Estimated by a model fitted to DFT

Calculations on the vanadium interstitial adjacent to Ti on the Hf site in monoclinic hafnium oxide with ML-estimated HSE06 hybrid DFT yield a complex binding energy (energy cost of separating the pair) for (Ti_Hf–vanadiumᵢ) (q = -3) from Ti_Hf (q = -2) + vanadiumᵢ (q = -1) of 0.09 eV.

Calculations on Ge migration by the interstitial mechanism in SiO2 in P3221 (α-quartz, charge +4) with ML-predicted r2SCAN meta-GGA yield a migration barrier of 0.75 eV.

With estimated HSE06 hybrid DFT, we obtain for Be on Al's site next to Fe on Al's site in α-Al2O3 in R-3c (remark: shallow levels aren't counted) a (-/2-) CTL below the CBM of 3.34 eV.

With ML-HSE06 hybrid DFT, we obtain for the vanadium interstitial adjacent to substitutional Bi in c-silicon a complex binding energy (energy cost of separating the pair) for Fermi energy at the valence band edge of -0.58 eV.

Calculations on diffusion of the Mo_C-V_C complex in silicon carbide (SiC) in No. 216 (3C, neutral charge state) with ML-estimated r2SCAN meta-GGA yield a migration barrier of 5.51 eV.

With estimated HSE06 hybrid DFT, we obtain for C on N's site next to interstitial N in wurtzite AlN in P63mc (remark: shallow levels aren't counted) a (2-/4-) CTL above the VBM of 5.53 eV.

Calculations on Auᵢ diffusion in zirconia (ZrO₂) in No. 137 (tetragonal, 2+ charge state) with ML-predicted r2SCAN meta-GGA yield a migration barrier of 1.91 eV.

With estimated HSE06 hybrid DFT, we obtain for a Ga monovacancy adjacent to P on the Ga site in hexagonal gallium nitride a complex binding energy (energy cost of separating the pair) for (P_Ga–V_Ga) (q = 0) from P_Ga (q = +2) + V_Ga (q = -2) of 2.49 eV.